According to ML-r²SCAN+rVV10 with HSE06 band edges, fcc Pt(111) on top of β-BaCu$_{4}$S$_{3}$(010) (remark: this method failed a lab check) has a Schottky barrier height for electrons of 0.24 eV. According to ML-r²SCAN+rVV10 with HSE06 band edges, rutile IrO$_{2}$(101) on top of hexagonal SrCuAs(0001) (remark: this method failed a lab check) has a Schottky barrier height for electrons of 0.86 eV. At the ML-r²SCAN+rVV10 with HSE06 band edges level, P63/mmc C(0001) on Pmc21 AlInN2(100) [wurtzite (11-20)], fit 2 (remark: this method failed a lab check) shows a Schottky barrier height for electrons of 1.40 eV. According to ML-r²SCAN+rVV10 with HSE06 band edges, L21 Co$_{2}$FeAl(100) on top of Ba$_{3}$VN$_{3}$(010) [Cmcm] (remark: this method failed a lab check) has a Schottky barrier height for electrons of 0.64 eV.